A machine-learned model estimated all of the following values to approximate the stated functional; they are not calculations or measurements. Some random noise has been added.

If ML-HSE06 is used for the complex formed when the B_i defect joins a vacancy whose nearest neighbours include four Sn in diamond cubic Si (Fd-3m), the resulting attachment energy (one extra neutral interstitial joining a neutral cluster, positive if bound) is 4.5 eV.
We report the ML-HSE06 association energy (> 0 is attractive) for neutral defects for a hafnium–niobium defect pair (Hf_Ga–Nb_i) in zincblende GaAs as about 0.9 eV.
With exchange and correlation described by ML-HSE06, the binding energy E$_b$ (positive if bound) for neutral defects for the Ru$_\text{Si}$-Sc$_\text{i}$ complex in hafnon (hafnium(IV) silicate) is 7.7 eV.
When one O atom in an interstitial position in the interfacial region of La (fcc)/Si(111) (remark: an idealized interface) is treated with ML-r2SCAN, the interfacial dopant segregation energy is about -1.8 eV.
As for the Ru_Mo substitutional defect and the Au adatom in adjacent positions in the MoS<sub>2</sub> monolayer lattice, the pair binding energy (neutral charge states, negative if unbound) with ML-HSE06 comes out at 1.2 eV.
For the relaxed adhesion energy (work per area to split the interface, minimized over which surface keeps the impurity) for the TiN(001)/quartz-type SiO<sub>2</sub>(0001) interface after the addition of Cl at 0.29 monolayer coverage (remark: this method failed a lab check: a work of adhesion's change between two substrates), the ML-r2SCAN+rVV10 value is 0.41 J m⁻².
